Q: What does ML-r2SCAN and HSE06 give for copper zinc fluoride (CuZnF<sub>4</sub>) [I-4m2, tetragonal]?
A: The band strength A of the most intense IR absorption is 509 km/mol.

Q: What does ML-r2SCAN give for scandium fluoride (ScF<sub>3</sub>) [Cmcm, orthorhombic]?
A: The band strength A of the most intense IR absorption is 535 km/mol.

Q: What does ML-r2SCAN+rVV10 and HSE06 give for Ca<sub>2</sub>MnAl<sub>4</sub>Sn<sub>2</sub>GeSe<sub>12</sub> [C2, monoclinic]?
A: The band strength A of the most intense IR absorption is 838 km/mol.

Task: estimate the ML-r2SCAN result for Bi<sub>3</sub>BSb<sub>8</sub>As<sub>4</sub>O<sub>24</sub> [I4<sub>1</sub>md, tetragonal].
Answer: band strength A of the most intense IR absorption 4382 km/mol

Q: What does ML-r2SCAN and HSE06 give for YbMoO<sub>4</sub>Cl [P-1, triclinic]?
A: The band strength A of the most intense IR absorption is 1546 km/mol.

Q: What does ML-r2SCAN and HSE06 give for Ba<sub>4</sub>P<sub>4</sub>PtO<sub>8</sub> [F-43m, cubic]?
A: The band strength A of the most intense IR absorption is 6099 km/mol.

Task: estimate the ML-r2SCAN+U and HSE06 result for copper lutetium aluminum oxide (CuLuAlO<sub>4</sub>) [P2<sub>1</sub>, monoclinic].
Answer: band strength A of the most intense IR absorption 679 km/mol

Q: What does ML-r2SCAN give for cadmium titanium oxide (CdTiO<sub>3</sub>) [R-3, rhombohedral]?
A: The band strength A of the most intense IR absorption is 2273 km/mol.

Q: What does ML-r2SCAN and HSE06 give for Ca<sub>2</sub>Cu(AsO<sub>4</sub>)<sub>2</sub> [C2/m, monoclinic]?
A: The band strength A of the most intense IR absorption is 1362 km/mol.

Q: What does ML-r2SCAN+rVV10 and r2SCAN give for GaAsS₃ [Cc]?
A: The band strength A of the most intense IR absorption is 324 km/mol.

Task: estimate the ML-r2SCAN result for Li<sub>5</sub>BrCl<sub>4</sub> [R-3m, rhombohedral].
Answer: band strength A of the most intense IR absorption 1606 km/mol

Task: estimate the ML-r2SCAN result for NbO(PO4) [Pna21].
Answer: band strength A of the most intense IR absorption 2483 km/mol

Task: estimate the ML-r2SCAN and HSE06 result for barium ruthenium oxide (BaRuO<sub>4</sub>) [I4<sub>1</sub>/amd, tetragonal].
Answer: band strength A of the most intense IR absorption 1644 km/mol

Q: What does ML-r2SCAN+U and HSE06 give for calcium zinc manganese oxide (Ca<sub>3</sub>ZnMnO<sub>6</sub>) [R-3c, rhombohedral]?
A: The band strength A of the most intense IR absorption is 1878 km/mol.

Q: What does ML-r2SCAN give for sodium niobium oxide (Na<sub>2</sub>Nb<sub>4</sub>O<sub>11</sub>) [Cc, monoclinic]?
A: The band strength A of the most intense IR absorption is 3231 km/mol.

Q: What does ML-r2SCAN and HSE06 give for zirconium magnesium sulfide (ZrMgS<sub>3</sub>) [R-3, rhombohedral]?
A: The band strength A of the most intense IR absorption is 1562 km/mol.

Task: estimate the ML-r2SCAN+rVV10 and r2SCAN result for Ba2CaSe3 [Fddd].
Answer: band strength A of the most intense IR absorption 301 km/mol

Q: What does ML-r2SCAN give for HoAsO<sub>4</sub> [P2/c, monoclinic]?
A: The band strength A of the most intense IR absorption is 799 km/mol.

Task: estimate the ML-r2SCAN+rVV10 and r2SCAN result for Sr6Sb3N [R-3].
Answer: band strength A of the most intense IR absorption 1499 km/mol

Q: What does ML-r2SCAN give for Na<sub>2</sub>InO<sub>2</sub>F [Pmmn, orthorhombic]?
A: The band strength A of the most intense IR absorption is 540 km/mol.

Q: What does ML-r2SCAN give for barium strontium oxide (Ba<sub>4</sub>SrO<sub>5</sub>) [I4/m, tetragonal]?
A: The band strength A of the most intense IR absorption is 2498 km/mol.

Task: estimate the ML-PBEsol+U result for zinc zirconium oxide (ZnZrO<sub>3</sub>) [Cm, monoclinic].
Answer: band strength A of the most intense IR absorption 906 km/mol

Task: estimate the ML-r2SCAN result for calcium uranium oxide (Ca<sub>3</sub>UO<sub>6</sub>) [R-3m, rhombohedral].
Answer: band strength A of the most intense IR absorption 2651 km/mol